Surrogate-model predictions

| crystal | method | remark | work of separation [J m⁻²] |
|---|---|---|---|
| film of Li(110) on LaAlO3(10−10) (rhombohedral perovskite type) | ML-estimated r2SCAN+rVV10 | this method failed a lab check: a work of adhesion's change between two substrates | 1.22 |